Output of a DFT surrogate for known or invented materials

According to ML-r²SCAN, RuMnRh2 intermetallic [No. 225] has a Drude plasma frequency of 4.7 eV.
According to ML-r²SCAN, AlN3O9 [No. 9] (remark: without LO-TO splitting) has a highest Γ-point phonon frequency of 1578 cm⁻¹.
At the ML-r²SCAN level, strontium hafnium titanium oxide (Sr5HfTi4O15) [No. 35] (remark: without LO-TO splitting) shows a highest Γ-point phonon frequency of 833 cm⁻¹.
At the ML-r2SCAN+rVV10 with HSE06 band edges level, a film of Ba3P4 (010) on c-BN (110) shows an E_v(Ba3P4) - E_v(BN) of 3.3 eV.
At the ML-r2SCAN+rVV10 with HSE06 band edges level, Y3Ge4 (001)/CrN (100) (remark: this method failed a lab check) shows an n-SBH of 0.4 eV.
According to ML-r²SCAN, amorphous SiO2/HfO2 with an oxide layer of 50% Li and 50% Ge (remark: a learned potential made the glass; this method failed a lab check; the HfO2 is largely crystalline) has a gate threshold voltage shift of -0.54 V.
According to ML-r²SCAN, a neutral Mg vacancy in CdMg7Se8 [F-43m] (Mg-rich) has an E_form of 5.7 eV.
According to ML-r²SCAN, Cu3Zn2In intermetallic [No. 65] has a shear modulus of 38 GPa.
According to ML-HSE06, Li3Ce2AgO6 [C2/m] has an estimated band gap E_g of 3.1 eV.
According to ML-r2SCAN+rVV10, the SiSe2 (110)/BaTiF6 (01-12) interface (remark: this method failed a lab check) has a work of separation of 0.2 J/m2.
At the ML-HSE06 + SOC level, the SiGe (Ge fraction 0.59375)–ZnSSe (Se fraction 0.5) heterointerface, strained to InP (001) (remark: this method failed a lab check) shows an E_c(ZnS0.5Se0.5) - E_c(Si0.40625Ge0.59375) of 0.4 eV.
According to ML-r²SCAN, Ga2Nb3Os intermetallic [No. 194] has a bulk modulus B of 191 GPa.